# Approximate values from a learned model for real and hypothetical materials (not simulated directly)

KNbO₃/PbHf₀.₇₅Ti₀.₂₅O₃, strained to SrTiO₃ (001) by an ML model of a dielectric-dependent hybrid with spin–orbit coupling (remark: this method failed a lab check) -> ΔEv (KNbO₃ relative to PbHf₀.₇₅Ti₀.₂₅O₃) -1.03 eV
β-Y2O3/β-Al0.75Ga1.25O3 on β-Al1.5Ga0.5O3(−201) by an ML model of a dielectric-dependent hybrid with spin–orbit coupling (remark: this method failed a lab check) -> ΔEv (β-Y₂O₃ relative to β-Al₀.₇₅Ga₁.₂₅O₃) 0.30 eV
β-Al₀.₅Ga₁.₅O₃/β-AlIn₀.₅Ga₀.₅O₃, strained to β-In₀.₂₅Ga₁.₇₅O₃ (010) by an ML model of a dielectric-dependent hybrid with spin–orbit coupling (remark: this method failed a lab check) -> ΔEv (β-Al₀.₅Ga₁.₅O₃ relative to β-AlIn₀.₅Ga₀.₅O₃) 0.16 eV
CaTiO3/SrTiO3 on SrZrO3(001) by an ML model of a dielectric-dependent hybrid with spin–orbit coupling (remark: this method failed a lab check) -> ΔEv (CaTiO₃ relative to SrTiO₃) -0.14 eV
La₀.₅Bi₀.₅Al₀.₅In₀.₅O₃/YGa₀.₅In₀.₅O₃, strained to Sr₀.₅Pb₀.₅Ti₀.₇₅Ge₀.₂₅O₃ (001) by an ML model of a dielectric-dependent hybrid with spin–orbit coupling (remark: this method failed a lab check) -> ΔEv (La₀.₅Bi₀.₅Al₀.₅In₀.₅O₃ relative to YGa₀.₅In₀.₅O₃) 0.68 eV
β-AlGaO₃/β-Al₀.₅In₀.₂₅Ga₁.₂₅O₃, strained to β-Al₀.₇₅Ga₁.₂₅O₃ (010) by an ML model of a dielectric-dependent hybrid with spin–orbit coupling (remark: this method failed a lab check) -> ΔEv (β-AlGaO₃ relative to β-Al₀.₅In₀.₂₅Ga₁.₂₅O₃) -0.14 eV
β-Al₀.₂₅In₀.₅Ga₁.₂₅O₃/β-In₀.₂₅Ga₁.₇₅O₃, strained to β-AlIn₀.₅Ga₀.₅O₃ (010) by an ML model of a dielectric-dependent hybrid with spin–orbit coupling (remark: this method failed a lab check) -> ΔEv (β-Al₀.₂₅In₀.₅Ga₁.₂₅O₃ relative to β-In₀.₂₅Ga₁.₇₅O₃) 0.15 eV
β-Al1.5In0.5O3/β-Al0.5Ga1.5O3 on β-Ga2O3(010) by an ML model of a dielectric-dependent hybrid with spin–orbit coupling (remark: this method failed a lab check) -> ΔEv (β-Al₁.₅In₀.₅O₃ relative to β-Al₀.₅Ga₁.₅O₃) -0.32 eV